Formula & Space group & Case & Method & Remark & Result \\
\hline
amorphous As42Ge58 & - & - & ML-HSE & a learned potential made the glass & estimated gap without tail states 1.6 eV \\
TlW on amorphous SiO2 & - & - & ML-r²SCAN & a learned potential made the glass & unrelaxed work of separation 0.2 J/m² \\
Hf5O9S & Pca21 & (010)-oriented surface & ML-r²SCAN & - & surface energy 0.9 J/m2 \\
Zr2TaBeB5 & P3m1 & - & ML-r²SCAN & - & plasma energy in r2SCAN 3.5 eV \\
copper & P63/mmc & dilute Sn solute & ML-r²SCAN & - & heat of solution from its element 0.4 eV \\
zirconium & P63/mmc & dilute Al solute & ML-r²SCAN & - & heat of solution from its element -0.8 eV \\
interface of AlGaAs (Al content 62.5%) with ZnS0.6875Se0.25Te0.0625, pseudomorphic on GaAs(001) & - & - & ML-HSE06 with spin–orbit coupling & this method failed a lab check & hole barrier from the first layer into the second 0.7 eV \\
Ta2Ge2O & R-3m & (10-11)-oriented surface & ML-vdW-DF-cx & - & work function 4.6 eV \\
Y2Be15Cu6O24 & Pm & T/K = 300 & ML-r²SCAN & - & isotopically pure lattice thermal conductivity 7 W/(m K) \\
interface of AlGaAs (Al content 12.5%) with Al0.6875Ga0.3125As0.6875P0.3125, pseudomorphic on Ge(110) & - & - & ML-HSE06 with spin–orbit coupling & this method failed a lab check & electron barrier from the first layer into the second 0.1 eV \\
LiPaNbO5 & C2/c & - & ML-HSE & - & estimated band gap 1.1 eV \\
KNbO(SeO4)2 & Pnma & - & ML-r²SCAN & - & hole mass 9 m_e \\